## Ni (111) in contact with NaF (001)
ML-r2SCAN+rVV10 with HSE06 band edges results
electron barrier height: 4.02 eV

## Cs12AlGaSb6 in Immm
ML-r2SCAN+rVV10 results
hole effective mass: 1.93 m_0

## AlGaP (75% Al)/GaAsSb (62.5% Sb) heterojunction, coherently strained to (110)-oriented Hg0.5Cd0.5S
ML-HSE06 with spin–orbit coupling results
remark: this method failed a lab check
conduction-band offset (GaAs0.375Sb0.625 minus Al0.75Ga0.25P): 0.27 eV

## InAs0.0625P0.9375/AlAs0.1875Sb0.8125 on InAs(001)
ML-HSE06 with spin–orbit coupling results
remark: this method failed a lab check
conduction-band offset (AlAs0.1875Sb0.8125 minus InAs0.0625P0.9375): 0.89 eV